Estimated by a model fitted to DFT

diamond (C), complex formed by the Cl interstitial and the vacancy (Cl$_{i}$–V$_{C}$); surrogate HSE06; pair binding energy (positive = bound) for V$_{C}^{0}$ + Cl$_{i}^{+1}$ -> (V$_{C}$-Cl$_{i}$)$^{+1}$ 6.38 eV
GeO$_2$ in P3$_1$21, interstitial B (B$_{i}$) diffusion, α-quartz, singly negative; ML-estimated r2SCAN; migration barrier 2.01 eV
HfO$_2$ in P2$_1$/c, interstitial W (W$_{i}$) diffusion, monoclinic, triply positive; estimated HSE06; migration barrier 2.89 eV
baddeleyite (ZrO$_2$), complex formed by Zn substituting for Zr and Ga substituting for Zr (Zn$_{Zr}$–Ga$_{Zr}$); ML-HSE06 (remark: shallow levels aren't counted); ε(−1/0) − E$_v$ 1 eV
zinc blende InP, complex formed by the Cl interstitial and Sn substituting for In (Cl$_{i}$–Sn$_{In}$); ML-HSE06; pair binding energy (positive = bound) for E$_F$ at the VBM -0.28 eV
c-BN, complex formed by the vanadium interstitial and Al substituting for B; surrogate HSE06 (remark: shallow levels aren't counted); ε(+2/+3) − E$_v$ 1.08 eV
GaSb in F$\bar{4}$3m, interstitial Mo (Mo$_{i}$) diffusion, zinc-blende, singly positive; surrogate HSE06; migration barrier 0.93 eV
zinc blende SiGe, complex formed by Sn substituting for Ge and F substituting for Ge (Sn$_{Ge}$–F$_{Ge}$), atomically ordered alloy; ML-predicted HSE06; pair binding energy (positive = bound) for F$_{Ge}^{-1}$ + Sn$_{Ge}^{0}$ -> (F$_{Ge}$-Sn$_{Ge}$)$^{-1}$ 0.54 eV
2H-WSe$_2$, complex formed by the Cl interstitial and Zr substituting for W (Cl$_{i}$–Zr$_{W}$); ML-HSE06; pair binding energy (positive = bound) for neutral defects 1.96 eV
bixbyite Y$_2$O$_3$, complex formed by Ti substituting for Y and S substituting for O (Ti$_{Y}$–S$_{O}$); ML-predicted HSE06 (remark: shallow levels aren't counted); ε(+1/+3) − E$_v$ 1.58 eV
ZrSiO$_4$ in I4$_1$/amd, interstitial Ca (Ca$_{i}$) diffusion, zircon-type, doubly positive; ML-r2SCAN; migration barrier 0.27 eV
Si-I, complex formed by the Fe interstitial and a substitutional S dopant (Fe$_{i}$–S$_{Si}$); surrogate HSE06; pair binding energy (positive = bound) for S$_{Si}^{+1}$ + Fe$_{i}^{+1}$ -> (S$_{Si}$-Fe$_{i}$)$^{+2}$ 0.31 eV
tetragonal rutile SnO$_2$, complex formed by Ti substituting for Sn and Nb substituting for Sn (Ti$_{Sn}$–Nb$_{Sn}$); ML-estimated HSE06; pair binding energy (positive = bound) for Nb$_{Sn}^{+1}$ + Ti$_{Sn}^{0}$ -> (Nb$_{Sn}$-Ti$_{Sn}$)$^{+1}$ 0.17 eV
β-Ga$_2$O$_3$, complex formed by Re substituting for Ga and Cu substituting for Ga (Re$_{Ga}$–Cu$_{Ga}$); ML-estimated HSE06; pair binding energy (positive = bound) for Cu$_{Ga}^{-2}$ + Re$_{Ga}^{+1}$ -> (Cu$_{Ga}$-Re$_{Ga}$)$^{-1}$ 1.01 eV
4H-SiC in P63mc, Mg on Si's site next to interstitial Co; surrogate HSE06 (remark: shallow levels aren't counted); ε(0/+1) − E$_v$ 0.36 eV
CaF2 in Fm-3m, Nb on Ca's site next to interstitial H; surrogate HSE06; pair binding energy (positive = bound) for Nb$_{Ca}^{0}$ + H$_{i}^{-1}$ -> (Nb$_{Ca}$-H$_{i}$)$^{-1}$ 0.81 eV
cubic In$_2$O$_3$, complex formed by C substituting for In and B substituting for In (C$_{In}$–B$_{In}$); estimated HSE06; pair binding energy (positive = bound) for B$_{In}^{+1}$ + C$_{In}^{+2}$ -> (B$_{In}$-C$_{In}$)$^{+3}$ 0.72 eV
Ge in Fd$\bar{3}$m, interstitial Sb (Sb$_{i}$) diffusion, diamond-cubic, singly positive; estimated HSE06; migration barrier 0.9 eV
tetragonal SrTiO3 in I4/mcm, Mn on Ti's site next to a vacancy of O; ML-estimated HSE06; pair binding energy (positive = bound) for E$_F$ at the CBM 0.33 eV
hafnon (HfSiO$_4$), complex formed by a vacancy on the O sublattice and Re substituting for Si (V$_{O}$–Re$_{Si}$); estimated HSE06 (remark: shallow levels aren't counted); ε(+3/+4) − E$_v$ 1.55 eV
Pt in Fm$\bar{3}$m, Sn–vacancy pair moving on the Pt sublattice, fcc; ML-r2SCAN; migration barrier 1.31 eV
quartz (SiO$_2$) in P3$_2$21, complex formed by the N interstitial and As substituting for Si (N$_{i}$–As$_{Si}$); surrogate HSE06 (remark: shallow levels aren't counted); ε(0/+1) − E$_v$ 1.76 eV
α-Al$_2$O$_3$ in R$\bar{3}$c, complex formed by Mg substituting for Al and As substituting for O (Mg$_{Al}$–As$_{O}$); ML-predicted HSE06; pair binding energy (positive = bound) for As$_{O}^{-1}$ + Mg$_{Al}^{-1}$ -> (As$_{O}$-Mg$_{Al}$)$^{-2}$ -0.65 eV
α-GaN, complex formed by S substituting for N and F substituting for N (S$_{N}$–F$_{N}$); ML-predicted HSE06; pair binding energy (positive = bound) for F$_{N}^{0}$ + S$_{N}^{+1}$ -> (F$_{N}$-S$_{N}$)$^{+1}$ 0.69 eV